Surrogate-model predictions

We ran ML-HSE06 hybrid DFT on a Li–Ni defect pair (Liᵢ–Niᵢ) in beta-Ga₂O₃ [#12] and found that its Eb (Liᵢ⁺¹ + Niᵢ⁰ -> (Liᵢ–Niᵢ)⁺¹, positive if bound) is 0.19 eV.